* amorphous silicon-nitrogen (90 at.% Si and 10 at.% N, mass density 2.513 g cm⁻³): ML-r2SCAN+rVV10 (remark: a learned potential made the glass) per-atom formation energy 0.09 eV atom⁻¹